This document contains no calculations or measurements, only machine-learned estimates of what each named method would give. Some random noise has been added.

If surrogate r2SCAN+rVV10 is used for the Ta (110)-on-YOF (0001) (rhombohedral oxyfluoride structure) interface carrying C at 6.4 atoms per nm² (remark: this method failed a lab check: a work of adhesion's change between two substrates), the resulting relaxed separation work is 0.6 J/m².
We consider a pair made of cobalt in an interstitial position and a substitutional antimony atom (Co$_{\mathrm{i}}$–Sb$_{\mathrm{Si}}$) in diamond cubic Si, for which the surrogate HSE06 hybrid DFT binding energy (positive if they attract) (between neutral defects) is about 0.6 eV.
With exchange and correlation described by surrogate HSE06 hybrid DFT, the binding energy of the complex for neutral pair from neutral constituents (isolated defects minus complex) for a substitutional vanadium dopant neighboring a substitutional gold dopant in germanium is 1.0 eV.
This section concerns the Ru (0001)/In2O3 (0001) (corundum structure) boundary decorated with F impurities at 1.1e15 cm⁻² (remark: not checked against measurements), whose interfacial work of separation (both surfaces relaxed, impurity retained by the one that binds it more strongly) in surrogate r2SCAN meta-GGA is 0.4 J/m².
The short answer is that the surrogate r2SCAN meta-GGA relaxed separation work (lower of the values for leaving the impurity on the film or on the substrate) for Ba (110) in contact with TiC (110) (rock salt structure) across an interface containing F at an areal density of 5.7 nm^-2 (remark: not checked against measurements) is 2.0 J/m².
At the surrogate HSE06 hybrid DFT level, the sequential binding energy (energy with which the preformed neutral cluster holds one further neutral interstitial) for α-Ge containing a single Pd interstitial attached to a single In2V defect is about 2.6 eV.
